Predictions of a model fitted to DFT (not calculations).

Calculations on a cubic AgCl(100)/cubic Sc2O3(110) stack with ML-r2SCAN+rVV10 (remark: this method failed a lab check) yield an ideal work of separation (W_sep) of 0.98 J/m².
Calculations on Fm-3m PbSe(110) on F-43m GaAs(110) with ML-r2SCAN+rVV10 (remark: this method failed a lab check) yield an ideal work of separation (W_sep) of 0.63 J/m².
With ML-r2SCAN+rVV10, we obtain for a cubic BaO(100)/monoclinic Pt3Si(11-1) stack (remark: this method failed a lab check) an ideal work of separation (W_sep) of 1.53 J/m².
Calculations on a CsCl-type PrMg(100)/rhombohedral KLaS2(10-14) stack with ML-r2SCAN+rVV10 (remark: this method failed a lab check) yield an ideal work of separation (W_sep) of 0.89 J/m².
Calculations on R3m NiS(02-21) on Pbcm CaNb2O4(100) with ML-r2SCAN+rVV10 (remark: this method failed a lab check) yield an ideal work of separation (W_sep) of 1.49 J/m².
Calculations on a cubic BaTe(100)/cubic Ar(100) stack with ML-r2SCAN+rVV10 (remark: this method failed a lab check) yield an ideal work of separation (W_sep) of 0.14 J/m².
Calculations on a γ-Mg2GeO4(111)/distorted antiperovskite Ca3AsN(100) stack with ML-r2SCAN+rVV10 (remark: this method failed a lab check) yield an ideal work of separation (W_sep) of 2.65 J/m².
With ML-r2SCAN+rVV10, we obtain for Fm-3m Au(110) on Ia-3 AgSbF6(100) (remark: this method failed a lab check) an ideal work of separation (W_sep) of 0.63 J/m².
With ML-r2SCAN+rVV10, we obtain for a cubic YP(100)/trigonal MgO2H2(0001) stack (remark: this method failed a lab check) an ideal work of separation (W_sep) of 0.43 J/m².
With ML-r2SCAN+rVV10, we obtain for a NaCl-type InTe(110)/face-centered cubic Al(110) stack (remark: this method failed a lab check) an ideal work of separation (W_sep) of 1.09 J/m².
With ML-r2SCAN+rVV10, we obtain for Fm-3m LaP(100) on I4/m Zr5Te4(110) (remark: this method failed a lab check) an ideal work of separation (W_sep) of 0.84 J/m².
Calculations on a monoclinic BiVO4(110)/hexagonal MoSe2(0001) stack with ML-r2SCAN+rVV10 (remark: this method failed a lab check) yield an ideal work of separation (W_sep) of 0.32 J/m².
With ML-r2SCAN+rVV10, we obtain for a trigonal SiTe2(0001)/B3 AlSb(111)A stack, lattice match 4 (remark: this method failed a lab check) an ideal work of separation (W_sep) of 0.66 J/m².
With ML-r2SCAN+rVV10, we obtain for a cubic Ar(110)/rhombohedral SbI3(10-11) stack (remark: this method failed a lab check) an ideal work of separation (W_sep) of 0.12 J/m².
Calculations on a hexagonal Ru(0001)/orthorhombic CdP2(110) stack with ML-r2SCAN+rVV10 (remark: this method failed a lab check) yield an ideal work of separation (W_sep) of 2.45 J/m².
Calculations on a cubic AlAs(110)/rhombohedral NaLuS2(10-14) stack with ML-r2SCAN+rVV10 (remark: this method failed a lab check) yield an ideal work of separation (W_sep) of 0.64 J/m².
Calculations on a CrB-type NiB(010)/tetragonal Cs2HgO2(001) stack with ML-r2SCAN+rVV10 (remark: this method failed a lab check) yield an ideal work of separation (W_sep) of 0.34 J/m².
Calculations on Fm-3m Ca(100) on R-3m TlBiS2(10-11), fit 2 with ML-r2SCAN+rVV10 (remark: this method failed a lab check) yield an ideal work of separation (W_sep) of 2.51 J/m².
With ML-r2SCAN+rVV10, we obtain for an anosovite-type Ta3N5(001)/monoclinic Y2SiO5(11-1) stack (remark: this method failed a lab check) an ideal work of separation (W_sep) of 1.91 J/m².
Calculations on an orthorhombic AlInN2(010) [wurtzite (10-10)]/tetragonal Cu2ZnSiTe4(001) stack with ML-r2SCAN+rVV10 (remark: this method failed a lab check) yield an ideal work of separation (W_sep) of 1.15 J/m².
Calculations on Fd-3m Si(100) on P4/nmm BiOBr(001), fit 2 with ML-r2SCAN+rVV10 (remark: this method failed a lab check) yield an ideal work of separation (W_sep) of 0.31 J/m².
Calculations on a monoclinic Pd5B2(100)/tetragonal CaMoO4(001) stack with ML-r2SCAN+rVV10 (remark: this method failed a lab check) yield an ideal work of separation (W_sep) of 0.91 J/m².
Calculations on a rhombohedral Ga3PO7(11-20)/cubic GaAs(110) stack with ML-r2SCAN+rVV10 (remark: this method failed a lab check) yield an ideal work of separation (W_sep) of 1.32 J/m².
With ML-r2SCAN+rVV10, we obtain for a hexagonal SrIn2P2(0001)/monoclinic In2Ge2O7(010) stack (remark: this method failed a lab check) an ideal work of separation (W_sep) of 1.65 J/m².